Predictions of a model fitted to DFT for materials that may not exist (not calculations).

crystal  space group  functional  volume scaling exponent of the magnetic moment
Y$_{15}$Mn$_4$Zn$_8$Au$_3$  No. 123  ML-r2SCAN meta-GGA  0.50